Within ML-r2SCAN+rVV10, cubic RuAl(110) grown on orthorhombic BaCeO3(010), fit 2 (remark: this method failed a lab check) is found to have a work of separation of 1.3 J/m².